Machine-learning estimates, not calculations

We ran ML-r2SCAN+rVV10 on an orthorhombic W2C(010)/orthorhombic Mo2C(111) stack and found that its work of interfacial separation is 5.24 J/m2.